Estimates, from a fitted model

Columns: ML-estimated fundamental gap [eV]; ML-estimated total thermal conductivity [W/mK]
Br3 Mo1 O3 Rb3 = 3.4 0.81
La5BrO7 = 5.2 2.65
La1 N1 O4 = 4.7 2.96
Cu2 Mg1 S4 Sr1 [I-42m, no. 121] = 1.7 1.43
Cu1 Mn1 Nb1 S3 = 1.0 1.22
Ge0.05Si0.95P2 = 1.8 10.1
RbCuBr3 = 1.7 0.66
Ba1 In2 Te4 = 1.5 0.75
Hg3 O8 Rb2 Sn2 = 2.7 1.42
Zn0.04Cd0.96F2 = 6.8 3.17
Sn3P2.8As1.2 = 0.8 8.2
BiSBr0.98Cl0.02 = 1.9 0.80
Bi1 Br1 Mg1 O2 = 3.5 1.69
SbOI0.8Br0.2 = 2.2 1.09
As1 Cs1 Hg1 O4 = 3.3 1.28
TlGdSe2 = 1.6 0.99
Ge0.93Sn0.07 = 0.54 9.6
Ni0.52Zn0.48O = 3.5 11.4
Bi1 Dy3 O6 = 3.1 1.61
CdPGaO = 1.9 7.8
NaGaGe3Se7.6Te0.4 = 2.2 0.66
KZn4(BS3)3 = 3.1 1.98
Nb0.94Hf0.06O2 = 0.57 2.73
Cs1.9K0.1VAgS4 = 1.8 0.69
Cd1 In4 S1 Sb4 = 0.36 2.57
Ba0.9Sr0.1B6 = 2.3 22.8
Au2 Be2 O6 Sr1 = 2.3 3.97
Mg0.95Zn0.05F2 = 11.7 13.7
Zn0.3Co0.7Cr2O4 [Fd-3m] = 2.8 7.4
Cs1 Er1 S3 Zn1 = 3.3 1.26
In4 S10 Sb3 = 1.7 1.02
DyNd0.01Y0.99O3 = 5.6 3.35